Values estimated by a neural network for real and hypothetical materials (not calculations).

When a film of InGaSb2(001) [P-4m2] [zincblende (100)] on AgSbF6(100) [Ia-3] is calculated with ML-r²SCAN+rVV10 with HSE06 band edges, the valence offset (film less substrate) is 3.20 eV.

We ran ML-r2SCAN meta-GGA on Er on SiGe(001) and found that its interface energy is -2.52 J/m².

We ran an ML model of a dielectric-dependent hybrid + spin-orbit coupling on the β-In0.5Al1.5O3/β-In0.5Al0.5GaO3 heterojunction on β-Al0.5Ga1.5O3(001) (remark: this method failed a lab check) and found that its hole barrier from the first layer into the second is -0.49 eV.

When a Ge vacancy in CuGeLa3Se7 (No. 173) (optimal growth conditions for forming the defect) is calculated with ML-r²SCAN with HSE06 band edges (remark: further charges may be stable), the formation energy with Fermi level in mid gap is 2.20 eV.

When Ca2N3Ta (No. 44) is calculated with ML-r2SCAN meta-GGA, the electronic permittivity by r2SCAN is 5.35.

When the largely disordered Pt3Y/a-ZrO2 interface, with 4.5 O/nm² at the interface is calculated with ML-r2SCAN meta-GGA (remark: a learned potential made the glass; this method failed a lab check), the effective work function is 4.85 eV.

We ran ML-r²SCAN, quasi-harmonic to first order on O19Rb8Ta6 (No. 148) and found that its mean linear thermal expansion at 300 K by r2SCAN is 15.2 10⁻⁶/K.

When the rutile-type SiO2(100)–Be(0001) interface is calculated with ML-r²SCAN+rVV10 (remark: this method failed a lab check), the work of separation is 0.19 J/m².

We ran ML-r2SCAN meta-GGA on GeMnPd3STi3 (No. 65) and found that its plasma frequency is 2.51 eV.

We ran ML-r²SCAN+rVV10 on Br32Ca12Ge3Sn (No. 6) and found that its hole mass is 4.4 m_e.

We ran ML-r2SCAN meta-GGA on C6Cr2Th3U (No. 71) and found that its predicted band gap is 0.00 eV.

We ran ML-r2SCAN meta-GGA on AgBe4O7P (No. 186) and found that its hole mass is 4.3 m_e.